Estimates, from a fitted model

For each compound: ML-estimated thermal conductivity λ [W/(m K)]; ML-estimated Debye temperature [kelvin]; ML-estimated formation enthalpy [eV/atom]
TbC6N9: 5.3 330 0.00
Mg0.5Hg0.5Se: 1.10 180 -0.82
CdTe3: 0.65 160 -0.19
NdLaSe₂O (space group P4/nmm): 1.65 250 -2.80
Cu₃NbO₃.₈Te₀.₂: 1.43 300 -1.49
Pd₆Sn₆Fe₃Ta₂: 7.1 230 -0.33
NiSn₃As₄ (space group I4̄2m): 15.7 250 -0.16
AgRbSe: 0.88 180 -0.79